Pd2As on InAlAs2(001) | ML-r2SCAN | interface energy E_int: 0.56 J/m2
Mo₂Sn₃Ga (P6₃/mmc, #194), (213̄0) slab | ML-r2SCAN | work function φ: 4.26 eV
Zn₅Se₄S (R3m, #160) | ML-G0W0 with spin-orbit coupling | estimated energy gap: 2.71 eV
Mg₂Sn₃ (Cmmm, #65), (170) slab | ML-r2SCAN+rVV10 | work function φ: 4.00 eV
PtGe₃Sn₄O₁₂ (Pc, #7), O-site F | an ML model of the study of a defect (r2SCAN+rVV10, against HSE06's band edges) (remark: further charges may be stable) | defect formation energy E_f (EF at midgap, most favorable chemical potentials): 0.79 eV
In₀.₂₅Al₀.₇₅As₀.₅₆₂₅P₀.₄₃₇₅/In₀.₈₇₅Al₀.₁₂₅P interface on GaAs(001) | ML-HSE06+SOC (remark: this method failed a lab check) | conduction band discontinuity ΔEc (positive if higher in the second layer): -0.13 eV
Cu (111)/WSe₂ monolayer junction | ML-r2SCAN+rVV10 with HSE06 band edges (remark: this method failed a lab check) | electron barrier height: 0.65 eV
VNi2Ga on CdS(000-1) | ML-r2SCAN | interface energy E_int: 0.19 J/m2
Lu₃YO₆ (Ia3̄, #206) | ML-r2SCAN | orientation-averaged linear expansion coefficient α(300 K): 6.4 10⁻⁶/K
W (Pm-3n), dilute Au solute | ML-r2SCAN | enthalpy of solution from the pure element: 1.41 eV
Ti3Ca on amorphous HfO2 | ML-r2SCAN (remark: a learned potential made the glass; this method failed a lab check) | Φm,eff: 3.25 eV
TiTaN₂ (P4/mmm, #123), (001) slab | ML-r2SCAN | E_surf: 1.48 J/m2
SrTiV₄CdO₁₄ (P6₃/mmc, #194) | ML-DD-r2SCANH with spin-orbit coupling | estimated energy gap: 4.95 eV
Ba6Sr4Ca2ZnAg3 (P212121) | ML-r2SCAN | bulk modulus K: 14.2 GPa
a-La₀.₆Zr₀.₄O₁.₇–GaN interface | ML-r2SCAN with hybrid band edges (remark: a learned potential made the glass; this method failed a lab check) | conduction-band offset ΔEc (insulator relative to the semiconductor): 1.72 eV
Ti₃C₂Cl₂/WSSe monolayer (S side down) junction | ML-r2SCAN+rVV10 with HSE06 band edges (remark: this method failed a lab check) | electron barrier height: 0.62 eV
amorphous Te61Nb20Bi19 oxide | ML-r2SCAN (remark: a learned potential made the glass) | static dielectric constant ε0: 25.8
amorphous Ba56Ag44 oxide | ML-r2SCAN with HSE06's shift (remark: a learned potential made the glass; this method failed a lab check) | estimated Tauc bandgap Eg: 2.64 eV
La₅Au₂Sn (I4/mcm, #140) | ML-r2SCAN (remark: without LO-TO splitting) | highest optical phonon frequency at Γ: 134 cm^-1
AgCd₂CoF₈ (Cmmm, #65), temp. 300 K | ML-r2SCAN+U | κL (isotopically pure): 2.10 W/mK
Ba₂Si₂Ge₃N₈ (P2₁/c, #14), N-site C | ML-HSE06 (remark: further charges may be stable) | (-/0) charge transition level above the VBM: 1.54 eV
Rh solute in Ni at 750 K | ML-r2SCAN | grain-boundary segregation free energy ΔG_seg: -0.24 eV
amorphous Zn40Ge32W22In6 oxide | ML-r2SCAN with HSE06's shift (remark: a learned potential made the glass; this method failed a lab check) | estimated Tauc bandgap Eg: 4.13 eV
Ta₃AsSe₃ (P6₃/m, #176) | ML-r2SCAN+rVV10 | plasma frequency ωp: 1.93 eV